Within ML-r²SCAN with HSE06's shift, non-crystalline Al$_{31}$B$_{11.2}$La$_{2.7}$O$_{30.3}$N$_{24.8}$ (remark: a learned potential made the glass; this method failed a lab check) is found to have a predicted Tauc bandgap E$_{g}$ of 4.9 eV. non-crystalline Hf$_{23.2}$Nb$_{10.1}$Pb$_{2.9}$O$_{42.1}$N$_{21.7}$ was studied in ML-r²SCAN with HSE06's shift (remark: a learned potential made the glass; this method failed a lab check), where its predicted Tauc bandgap E$_{g}$ equals 3.1 eV. non-crystalline zirconium aluminum lanthanum oxide (Zr$_{0.5}$Al$_{0.29}$La$_{0.21}$O$_{1.75}$) was studied in ML-r²SCAN with HSE06's shift (remark: a learned potential made the glass; this method failed a lab check), where its predicted Tauc bandgap E$_{g}$ equals 5.4 eV. non-crystalline Si$_{35.3}$Hf$_{2.3}$O$_{36.8}$N$_{25.6}$ was studied in ML-r²SCAN with HSE06's shift (remark: a learned potential made the glass; this method failed a lab check), where its predicted Tauc bandgap E$_{g}$ equals 4.6 eV. Within ML-r²SCAN with HSE06's shift, non-crystalline aluminum tungsten titanium oxide (Al$_{0.68}$W$_{0.22}$Ti$_{0.1}$O$_{1.88}$) (remark: a learned potential made the glass; this method failed a lab check) is found to have a predicted Tauc bandgap E$_{g}$ of 4.2 eV. Within ML-r²SCAN with HSE06's shift, amorphous Y62Ta29Fe9 oxide (remark: a learned potential made the glass; this method failed a lab check) is found to have a predicted Tauc bandgap E$_{g}$ of 4.7 eV. Within ML-r²SCAN with HSE06's shift, amorphous Ca9Hf91 (remark: a learned potential made the glass; this method failed a lab check) is found to have a predicted Tauc bandgap E$_{g}$ of 2.5 eV. Within ML-r²SCAN with HSE06's shift, non-crystalline S-Se-Ge (16 at.% Se and 8 at.% Ge, balance S) (remark: a learned potential made the glass; this method failed a lab check) is found to have a predicted Tauc bandgap E$_{g}$ of 2.2 eV. Within ML-r²SCAN with HSE06's shift, non-crystalline IWO (In:W = 96:4) (remark: a learned potential made the glass; this method failed a lab check) is found to have a predicted Tauc bandgap E$_{g}$ of 2.3 eV. Within ML-r²SCAN with HSE06's shift, non-crystalline bismuth tellurium oxide (Bi$_{0.52}$Te$_{0.48}$O$_{1.74}$) (remark: a learned potential made the glass; this method failed a lab check) is found to have a predicted Tauc bandgap E$_{g}$ of 3.5 eV. Within ML-r²SCAN with HSE06's shift, non-crystalline indium tungsten aluminum silicon oxide (In$_{0.54}$W$_{0.32}$Al$_{0.08}$Si$_{0.06}$O$_{2.01}$) (remark: a learned potential made the glass; this method failed a lab check) is found to have a predicted Tauc bandgap E$_{g}$ of 3.9 eV. Within ML-r²SCAN with HSE06's shift, amorphous Ti74Te21N5 oxide (remark: a learned potential made the glass; this method failed a lab check) is found to have a predicted Tauc bandgap E$_{g}$ of 3.7 eV. Within ML-r²SCAN with HSE06's shift, non-crystalline Sb-W-As (30 at.% W and 11 at.% As, balance Sb) (remark: a learned potential made the glass; this method failed a lab check) is found to have a predicted Tauc bandgap E$_{g}$ of 1.3 eV. amorphous Ni33Nb26Mg24Al17 oxide was studied in ML-r²SCAN with HSE06's shift (remark: a learned potential made the glass; this method failed a lab check), where its predicted Tauc bandgap E$_{g}$ equals 4.3 eV. amorphous Te50Si30Ti14Ba6 oxide was studied in ML-r²SCAN with HSE06's shift (remark: a learned potential made the glass; this method failed a lab check), where its predicted Tauc bandgap E$_{g}$ equals 3.8 eV. Within ML-r²SCAN with HSE06's shift, non-crystalline Si-Nb-Ti-O (cation ratio Si:Nb:Ti = 77:14:9) (remark: a learned potential made the glass; this method failed a lab check) is found to have a predicted Tauc bandgap E$_{g}$ of 4.9 eV. Within ML-r²SCAN with HSE06's shift, non-crystalline Al$_{18.1}$Hf$_{15.7}$Si$_{5.5}$O$_{43.1}$N$_{17.6}$ (remark: a learned potential made the glass; this method failed a lab check) is found to have a predicted Tauc bandgap E$_{g}$ of 4.3 eV. Within ML-r²SCAN with HSE06's shift, amorphous Si63Mg29Zr8 oxide (remark: a learned potential made the glass; this method failed a lab check) is found to have a predicted Tauc bandgap E$_{g}$ of 5.9 eV. Within ML-r²SCAN with HSE06's shift, non-crystalline W$_{13.1}$Si$_{12.4}$Mg$_{8.4}$Na$_{2.5}$O$_{43.2}$N$_{20.3}$ (remark: a learned potential made the glass; this method failed a lab check) is found to have a predicted Tauc bandgap E$_{g}$ of 3.7 eV. Within ML-r²SCAN with HSE06's shift, non-crystalline Si$_{30.4}$W$_{5.4}$O$_{38.5}$N$_{25.7}$ (remark: a learned potential made the glass; this method failed a lab check) is found to have a predicted Tauc bandgap E$_{g}$ of 3.8 eV. non-crystalline silicon lanthanum gallium oxide (Si$_{0.55}$La$_{0.23}$Ga$_{0.22}$O$_{1.775}$) was studied in ML-r²SCAN with HSE06's shift (remark: a learned potential made the glass; this method failed a lab check), where its predicted Tauc bandgap E$_{g}$ equals 6.2 eV. Within ML-r²SCAN with HSE06's shift, non-crystalline Te-Bi-Sn-Sb (22 at.% Bi, 16 at.% Sn and 8 at.% Sb, balance Te) (remark: a learned potential made the glass; this method failed a lab check) is found to have a predicted Tauc bandgap E$_{g}$ of 0.6 eV. non-crystalline aluminum silicon scandium oxide (Al$_{0.63}$Si$_{0.21}$Sc$_{0.16}$O$_{1.605}$) was studied in ML-r²SCAN with HSE06's shift (remark: a learned potential made the glass; this method failed a lab check), where its predicted Tauc bandgap E$_{g}$ equals 6.1 eV. Within ML-r²SCAN with HSE06's shift, amorphous Co51Ge49 oxide (remark: a learned potential made the glass; this method failed a lab check) is found to have a predicted Tauc bandgap E$_{g}$ of 4.1 eV.